Estimated by a model fitted to DFT

{"formula": "cubic GaP", "case": "Cd on Ga's site next to Sr on Ga's site", "xc": "ML-HSE06", "defect-pair binding energy for Cd_Ga(-1) + Sr_Ga(-1) → Cd_Ga–Sr_Ga(-2) [eV]": -0.33}
{"formula": "Al", "case": "vacancy-mediated Ni_Al (V_Al partner), fcc", "xc": "surrogate r2SCAN", "diffusion barrier [eV]": 0.9}
{"formula": "rutile SnO2", "sg": "P42/mnm", "case": "N interstitial beside C substituting for O", "xc": "ML-predicted HSE06", "remark": "shallow levels aren't counted", "energy of the +3/+1 transition above the valence band top [eV]": 2.04}
{"formula": "diamond cubic Si", "case": "one In atom in place of a host Si atom immediately neighbouring a single Cl interstitial", "xc": "estimated HSE06", "binding energy for In_Si(-1) + Cl_i(+1) → In_Si–Cl_i(0) [eV]": 0.73}
{"formula": "α-Al2O3", "case": "Ge on Al's site next to interstitial F", "xc": "ML-estimated HSE06", "binding energy (positive if they attract) (between neutral defects) [eV]": 4.66}
{"formula": "bulk 2H-MoS2", "case": "Nb_Mo-Cu_i pair", "xc": "ML-estimated HSE06", "binding energy with the Fermi level at the conduction band's bottom [eV]": 0.21}
{"formula": "MgO", "sg": "Fm-3m", "case": "F interstitial adjacent to substitutional In on the Mg site", "xc": "ML-predicted HSE06", "binding energy (positive if they attract) (Fermi level at the valence band's top) [eV]": -0.56}
{"formula": "monoclinic HfO2", "case": "N_O substitutional defect adjacent to substitutional As on the O site", "xc": "ML-HSE06", "binding energy at E_F = the host's own trapped hole's level [eV]": -3.32}
{"formula": "diamond", "case": "Ge_C substitution next to an O_i interstitial", "xc": "ML-HSE06", "binding energy (positive if they attract) (Fermi level at the valence band's top) [eV]": 0.27}
{"formula": "zinc-blende ZnS", "case": "Sb on Zn's site next to Sc on Zn's site", "xc": "ML-estimated HSE06", "fixed-charge binding energy for Sb_Zn(+1) + Sc_Zn(+1) → Sb_Zn–Sc_Zn(+2) [eV]": -0.25}
{"formula": "beta-Si3N4", "sg": "P63/m", "case": "Al on Si's site next to interstitial vanadium (V, which isn't a vacancy)", "xc": "surrogate hybrid DFT (HSE06)", "binding energy (> 0 is attractive) for Al_Si′ + vanadium_i^•• → (Al_Si–vanadium_i)^• [eV]": 1.55}
{"formula": "AlAs", "sg": "F-43m", "case": "Cl_As with a neighbouring V_As carrying total charge -1, zinc-blende", "xc": "ML-predicted r2SCAN", "long-range migration barrier [eV]": 2.78}